Al6Zn13Rh13 (P212121)
functional: ML-r²SCAN
cohesive energy with SOC: 4.00 eV per atom